# ML estimates for real and hypothetical materials

According to ML-r²SCAN+rVV10 with HSE06 band edges, a H dopant on a S site in copper tungsten sulfide (Cu2WS4) (I-42m, No. 121) (remark: further charges may be stable) has a transition level above valence band (0/-1) of 1.94 eV.

At the ML-HSE level, CuGeAsS (Cc) shows a formation energy of -0.26 eV per atom.

According to ML-r²SCAN, a CdGe2O5(110) slab (C2/c, No. 15) has a surface energy of 0.95 J/m².

At the ML-r²SCAN+rVV10 with HSE06 band edges level, the orthorhombic BiF3 (010)/cubic CsPbF3 (100) heterojunction shows a valence offset (film less substrate) of -3.55 eV.

At the ML-r²SCAN+rVV10 level, amorphous Al57Mg28P15 oxide (remark: a learned potential made the glass) shows a Young's modulus of 119 GPa.

According to ML-r²SCAN, a Ba2As2Se6(100) slab (P2_1/c, No. 14) has an ionization potential of 5.31 eV.

According to ML-r²SCAN+rVV10, NbHgF7 (P2_1/m, No. 11) has a formation energy of -2.83 eV per atom.

At the ML-r²SCAN level, MgSc2Ta3Nb3N7 (Pccm) shows a predicted band gap of 0.00 eV.

According to ML-r²SCAN, RuMoFeV (F-43m, No. 216) has a predicted band gap of 0.00 eV.

According to an ML model of a learned potential, silicon aluminum strontium oxynitride glass (Al/(Si+Al+Sr) = 0.45, Sr/(Si+Al+Sr) = 0.06, N/(N+O) = 0.3) has a density of 2.90 g/cm³.

At the ML-r²SCAN+rVV10 with HSE06 band edges level, the TiO2 (101) [P4_2/mnm]/rhombohedral AgScO2 (01-12) heterojunction shows a valence offset (film less substrate) of -0.50 eV.

At the ML-r²SCAN level, the Au_Sn + Sn_Au antisite pair in SnAuPdLa (P-6m2, No. 187) (charge: 0) shows an energy to exchange two nearby atoms of 0.70 eV.

According to ML-r²SCAN, Rh33Bi2Ag4Ta (P-3m1, No. 164) has a plasma frequency of 4.09 eV.

At the ML-r²SCAN+rVV10 level, a film of cubic LaPb3 (110) on trigonal SiO2 (01-11) (remark: this method failed a lab check) shows a work of separation of 1.43 J/m².

At the ML-r²SCAN+rVV10 level, Ni2Tc25Br48 (F-43m) shows a shear modulus of 10.5 GPa.

At the ML-r²SCAN level, a neutral vacant Cu site in dicalcium cuprate (Ca2CuO3) (Immm, No. 71) (Cu-rich) shows a formation energy of 1.77 eV.

According to ML-r²SCAN+rVV10 with HSE06 band edges, P-3m1 Ag2BaS2(10-11) on F-43m ZnTe(110) has a valence offset (film less substrate) of -0.43 eV.

At the ML-r²SCAN level, amorphous P47Cu16Fe16Zr21 (remark: a learned potential made the glass) shows a density of 5.70 g/cm³.

At the ML-r²SCAN level, amorphous (Al2O3)0.532(La2O3)0.303(TiO2)0.165 (remark: a learned potential made the glass) shows a static dielectric constant of 15.1.

According to an ML model of a dielectric-dependent hybrid with spin–orbit coupling, BaZrO3/Sr0.5Pb0.5Zr0.25Hf0.75O3 on LaAl0.5Y0.5O3(001) (remark: this method failed a lab check) has an electron barrier from the first layer into the second of -0.02 eV.

At the ML-r²SCAN with HSE06 band edges level, a Dy dopant on a Sr site in NbInSr2O6 (P2_1/c, No. 14) (remark: further charges may be stable; 4f levels left out) shows a transition level above valence band (+1/0) of 4.39 eV.

According to ML-r²SCAN with HSE06's shift, Sn0.32Ge0.07Te0.61 glass (remark: a learned potential made the glass; this method failed a lab check) has a predicted Tauc gap of 0.35 eV.

At the ML-r²SCAN level, a Ga10As13I3(110) slab (Pm-3, No. 200) shows a surface energy of 0.51 J/m².

According to ML-r²SCAN+rVV10 with HSE06 band edges, the tetragonal PrOBr (001)/cubic PbTiO3 (100) heterojunction, coincidence cell 2 (remark: 4f levels left out) has a valence offset (film less substrate) of -1.99 eV.